(025)-oriented orthorhombic Hf₃NP surface (Cmcm, no. 63) | ML-r2SCAN | WF: 3.60 eV
(110)-oriented tetragonal intermetallic NbNi₈ surface (I4/mmm, no. 139) | ML-r2SCAN | WF: 4.75 eV